Machine-learning estimates, not calculations

NaMgAs(001) with a LiF(100) overlayer was studied in estimated r2SCAN+rVV10, where its work of separation equals 0.35 J/m^2. Within estimated r2SCAN+rVV10, BaNiO3(11-20) with a BeSiN2(010) overlayer is found to have a work of separation of 1.69 J/m^2.